tetragonal YAgMgF6 (P4_2nm), zirconium replacing yttrium (ZrY) by ML-HSE06 (remark: further charges may be stable) → (0/+1) level relative to the valence band maximum 4.2 eV